formula & functional & remark & valence offset (film less substrate) [eV] \\
\hline
I-4 BAsO4(100) on Pbca HfO2(010) & ML-r2SCAN+rVV10 with HSE06 band edges & - & -0.76 \\
Ba₂In₂O₅(100)/Ba₂TiO₄(101̄) junction & ML-r2SCAN+rVV10 with HSE06 band edges & - & 1.78 \\
SrO(100)/FeAs₂(010) junction & ML-r2SCAN+rVV10 with HSE06 band edges & - & -0.02 \\
TaON(100)/BaSb₂O₆(101̄1) junction & ML-r2SCAN+rVV10 with HSE06 band edges & - & 1.64 \\
CsCl(110)/KErTe₂(101̄4) junction & ML-r2SCAN+rVV10 with HSE06 band edges & 4f levels left out & -3.45 \\
RbCl(100)/AlN(112̄0) junction & ML-r2SCAN+rVV10 with HSE06 band edges & - & -2.06 \\
AgInTe₂(001)/tetragonal BaTiO₃(100) junction & ML-r2SCAN+rVV10 with HSE06 band edges & - & 2.06 \\
hexagonal GaN(112̄0)/HfO₂(001) [Pbca] junction & ML-r2SCAN+rVV10 with HSE06 band edges & - & 1.67 \\